The (100) facet of tetragonal Au2VSi2 in I4/mmm was studied in ML-r²SCAN, where its adsorption energy of H by r2SCAN equals -0.21 eV.
AlAsP (P fraction 0.125)/SiGe (Ge fraction 0.15625), pseudomorphic on Si0.5Ge0.5(001) was studied in ML-HSE06 with spin–orbit coupling (remark: this method failed a lab check), where its electron barrier from the first layer into the second equals -0.31 eV.